Task: estimate the ML-r2SCAN+rVV10 result for C5H3Ag2N3O5 (P2_1/c).
Answer: hole mass 6.6 m_e